Values estimated by a neural network:

When F on O's site in Ca2TiO4 (space group Pnma) (in the growth that favours it most) is calculated with ML-r²SCAN with HSE06 band edges (remark: further charges may be stable), the formation energy with Fermi level in mid gap is -0.27 eV.

When interstitial H in BaAlF5 (space group P212121) (in the growth that favours it most) is calculated with ML-r²SCAN with HSE06 band edges (remark: further charges may be stable), the formation energy with Fermi level in mid gap is 1.42 eV.

When Te vacancy in Cu2Sc2Te3S (space group C2) (in the growth that favours it most) is calculated with ML-r²SCAN+rVV10 with HSE06 band edges (remark: further charges may be stable), the formation energy with Fermi level in mid gap is 3.16 eV.

We ran ML-r²SCAN+rVV10 with HSE06 band edges on Br on S's site in Rb2S2 (space group P-62m) (in the growth that favours it most) (remark: further charges may be stable) and found that its formation energy with Fermi level in mid gap is 0.69 eV.

When a cadmium-site vacancy in As4Cd2GeSi (space group I-4, #82) (in the growth that favours it most) is calculated with ML-r²SCAN with HSE06 band edges (remark: further charges may be stable), the formation energy with Fermi level in mid gap is 1.31 eV.

We ran ML-r²SCAN with HSE06 band edges on substitutional carbon on the oxygen site in Al2O7Si2 (space group C2/c, #15) (in the growth that favours it most) (remark: further charges may be stable) and found that its formation energy with Fermi level in mid gap is 4.38 eV.

When a scandium-on-indium antisite in CsIn2Sc3Se6 (space group P-1, #2) (in the growth that favours it most) is calculated with ML-r²SCAN with HSE06 band edges (remark: further charges may be stable), the formation energy with Fermi level in mid gap is 1.80 eV.

We ran an ML model of the study of a defect (r²SCAN, against HSE06's band edges) on sulfur at an interstitial site in YGG (Ga5O12Y3) (remark: further charges may be stable) and found that its defect's formation energy in mid-gap, under the growth that favours it is 5.13 eV.

We ran ML-r²SCAN with HSE06 band edges on Li on Mg's site in MgGa2O4 (space group Imma) (in the growth that favours it most) (remark: further charges may be stable) and found that its formation energy with Fermi level in mid gap is 1.06 eV.

We ran an ML model of the study of a defect (r²SCAN, against HSE06's band edges) on interstitial B in PdSi64 (space group P-43m) (remark: further charges may be stable) and found that its defect's formation energy in mid-gap, under the growth that favours it is 3.44 eV.

We ran ML-r²SCAN with HSE06 band edges on interstitial S in Pb4ZrTi3O12 (space group I4mm) (in the growth that favours it most) (remark: further charges may be stable) and found that its formation energy with Fermi level in mid gap is 3.17 eV.

When a zinc-site vacancy in O6Sb2Zn (space group C2/c, #15) (in the growth that favours it most) is calculated with ML-r²SCAN with HSE06 band edges (remark: further charges may be stable), the formation energy with Fermi level in mid gap is 4.07 eV.